These calculated values have been blurred a little, so none is exact

{"formula": "β-Ga2O3", "sg": "C2/m", "case": "Al_Ga-Mg_Ga complex", "xc": "approximate HSE06", "complex binding energy, Al_Ga(0) + Mg_Ga(0) → Al_Ga–Mg_Ga(0) [eV]": -0.15}